Surrogate-model predictions for materials that may not exist (not simulated directly):

[ML-HSE06] triclinic NaRbSiS3 (space group #2): estimated least direct gap with spin-orbit coupling = 4.22 eV
[ML-HSE06] tetragonal Ag7TlUS7 (space group #87): estimated least direct gap with spin-orbit coupling = 1.32 eV
[ML-HSE06] rhombohedral Ca2SrTeO6 (space group #148): estimated least direct gap with spin-orbit coupling = 5.52 eV
[ML-r2SCAN+rVV10] Sr6Sb3N (space group P21/c): estimated least direct gap with spin-orbit coupling = 1.04 eV
[ML-r2SCAN] LiBaScF6 (space group P-31c): estimated least direct gap with spin-orbit coupling = 7.66 eV
[ML-r2SCAN+rVV10] orthorhombic AgHoCaTe3 (space group #63) (remark: 4f levels left out): estimated least direct gap with spin-orbit coupling = 1.09 eV
[ML-HSE06] monoclinic GaInSi2Se4 (space group #8): estimated least direct gap with spin-orbit coupling = 1.33 eV
[ML-HSE06] tetragonal MoNOF7 (space group #123): estimated least direct gap with spin-orbit coupling = 4.65 eV
[ML-HSE06] hexagonal Ta4AcBrO11 (space group #176): estimated least direct gap with spin-orbit coupling = 4.06 eV
[ML-r2SCAN+rVV10] triclinic C10H19NO6 (space group #1): estimated least direct gap with spin-orbit coupling = 5.45 eV
[ML-HSE06] cubic KRb2AsBr6 (space group #225): estimated least direct gap with spin-orbit coupling = 3.58 eV
[ML-HSE06] Be3WMo2N6 (space group P63cm): estimated least direct gap with spin-orbit coupling = 1.80 eV
[ML-HSE06] tetragonal AlScYLaSe3O3 (space group #86): estimated least direct gap with spin-orbit coupling = 2.50 eV
[ML-r2SCAN] tetragonal MoTlYO6 (space group #102): estimated least direct gap with spin-orbit coupling = 1.78 eV
[ML-r2SCAN+rVV10] tetragonal U2BaRb2S7 (space group #139): estimated least direct gap with spin-orbit coupling = 0.93 eV
[ML-HSE06] tetragonal Ta2SiGeSeO12 (space group #82): estimated least direct gap with spin-orbit coupling = 4.89 eV
[ML-HSE06] rhombohedral GaIn2TlF6 (space group #148): estimated least direct gap with spin-orbit coupling = 3.59 eV
[ML-HSE06] CsPbVS4 (space group P21/m): estimated least direct gap with spin-orbit coupling = 2.48 eV
[ML-r2SCAN+rVV10] tetragonal TlRb2Br3 (space group #115): estimated least direct gap with spin-orbit coupling = 3.37 eV
[ML-HSE06] hexagonal ScCO3F (space group #189): estimated least direct gap with spin-orbit coupling = 5.93 eV
[ML-r2SCAN+rVV10] cubic TaAgF6 (space group #225): estimated least direct gap with spin-orbit coupling = 3.80 eV
[ML-HSE06] Li4OI2 (space group I4/mmm): estimated least direct gap with spin-orbit coupling = 5.17 eV
[ML-r2SCAN+rVV10] AgGeIBr2 (space group Cm): estimated least direct gap with spin-orbit coupling = 1.63 eV